Estimated by a model fitted to DFT

[surrogate HSE] monoclinic ZrO2 [P21/c], Ta on Zr's site next to W on Zr's site (remark: shallow levels aren't counted): (+/0) defect level above the top of the valence band = 4.51 eV
[ML-predicted HSE] quartz (silicon(IV) oxide) [P3221, No. 154], strontium–hydrogen defect pair (Sr_Si–H_i) (remark: shallow levels aren't counted): (2+/+) defect level above the top of the valence band = 0.33 eV
[estimated HSE] 4H-SiC [P63mc], Ni on Si's site next to Si on C's site (remark: shallow levels aren't counted): (3+/2+) defect level above the top of the valence band = 0.02 eV
[ML-predicted HSE] ordered Hf0.5Zr0.5O2 [Pc, No. 7], tantalum–titanium defect pair (Ta_Hf–Ti_Zr), atomically ordered alloy (remark: shallow levels aren't counted): (0/-) defect level above the top of the valence band = 4.78 eV
[ML-predicted HSE] theta-aluminum(III) oxide, magnesium–phosphorus defect pair (Mg_Al–P_Al) (remark: shallow levels aren't counted): (-/3-) defect level above the top of the valence band = 6.25 eV
[ML-HSE] monoclinic HfO2 [P21/c], W on Hf's site next to W on Hf's site (remark: shallow levels aren't counted): (-/2-) defect level above the top of the valence band = 5.05 eV